Surrogate-model predictions

film of GeSe(100) on RbHoO<sub>2</sub>(10-14) by surrogate r²SCAN+rVV10 => ideal work of separation 0.51 J m-2
P63/mmc Ho(10-10) on Pm-3m LiTl(110) by surrogate r²SCAN+rVV10 => ideal work of separation 1.75 J m-2
P4/nmm TaMoN(001) on Cmc21 Gd3GaO6(110) by surrogate r²SCAN+rVV10 (remark: this method failed a lab check: work of separation) => ideal work of separation 1.2 J m-2
P63/mcm Ti5Si3(0001) on Cmcm ScSi(010) by surrogate r²SCAN+rVV10 => ideal work of separation 2.51 J m-2
R-3m RbLuS2(0001) on F-43m ZnSe(111)B by surrogate r²SCAN+rVV10 => ideal work of separation 0.83 J m-2
film of V<sub>8</sub>N(110) on PtAs<sub>2</sub>(100) by surrogate r²SCAN+rVV10 (remark: this method failed a lab check: work of separation) => ideal work of separation 3.86 J m-2
Sr(111)–Si-terminated A15-type V<sub>3</sub>Si(111) interface by surrogate r²SCAN+rVV10 (remark: this method has passed no lab check, and failed one on pairs that react) => ideal work of separation 1.69 J m-2
film of PdCoO<sub>2</sub>(0001) on K<sub>2</sub>SO<sub>4</sub>(100) by surrogate r²SCAN+rVV10 (remark: this method failed a lab check: work of separation) => ideal work of separation 0.54 J m-2
film of Ti<sub>2</sub>AlC(0001) on YPd<sub>3</sub>(100) by surrogate r²SCAN+rVV10 => ideal work of separation 4.64 J m-2
film of hexagonal Co(10-10) on Cu(100) by surrogate r²SCAN+rVV10 => ideal work of separation 3.63 J m-2
film of Ti<sub>3</sub>AlN(100) on Cr<sub>3</sub>C<sub>2</sub>(101) by surrogate r²SCAN+rVV10 => ideal work of separation 4.09 J m-2
Im-3m V(100) on F-43m TiNiSn(110) by surrogate r²SCAN+rVV10 (remark: this method failed a lab check: work of separation) => ideal work of separation 3.57 J m-2
Ce(111)–X2 oxyorthosilicate-type Y<sub>2</sub>SiO<sub>5</sub>(001) interface by surrogate r²SCAN+rVV10 (remark: this method failed a lab check: a work of adhesion's change between two substrates) => ideal work of separation 1.55 J m-2
Rh(111)–CrB-type YSi(111) interface by surrogate r²SCAN+rVV10 (remark: this method has passed no lab check, and failed one on pairs that react) => ideal work of separation 3.92 J m-2
film of TiO(20-1) on Pb(111) by surrogate r²SCAN+rVV10 => ideal work of separation 1.33 J m-2
Pm-3m TmTl(111) on Pa-3 PdSb2(111) by surrogate r²SCAN+rVV10 => ideal work of separation 2.74 J m-2
P-6m2 WN(0001) on Fm-3m Pd(110) by surrogate r²SCAN+rVV10 => ideal work of separation 4.96 J m-2
film of cubic ZnS(111)A on BaMg<sub>2</sub>As<sub>2</sub>(0001) by surrogate r²SCAN+rVV10 => ideal work of separation 0.74 J m-2
film of Cu<sub>3</sub>Al(001) on SrCuAs(0001) by surrogate r²SCAN+rVV10 (remark: this method failed a lab check: work of separation) => ideal work of separation 1.14 J m-2
film of Ti<sub>2</sub>AlC(0001) on TaSi<sub>2</sub>(10-10) by surrogate r²SCAN+rVV10 => ideal work of separation 4.09 J m-2
Fd-3m NdPt2(110) on R-3m NaInSe2(10-14) by surrogate r²SCAN+rVV10 (remark: this method failed a lab check: work of separation) => ideal work of separation 1.45 J m-2
film of NbSb<sub>2</sub>(001) on MgGeN<sub>2</sub>(010) by surrogate r²SCAN+rVV10 (remark: this method failed a lab check: work of separation) => ideal work of separation 2.45 J m-2
film of Pd<sub>4</sub>S(110) on YCuO<sub>2</sub>(10-10) by surrogate r²SCAN+rVV10 (remark: this method failed a lab check: work of separation) => ideal work of separation 1.53 J m-2
film of Al(100) on NaHoS<sub>2</sub>(10-14) by surrogate r²SCAN+rVV10 (remark: this method failed a lab check: work of separation) => ideal work of separation 0.81 J m-2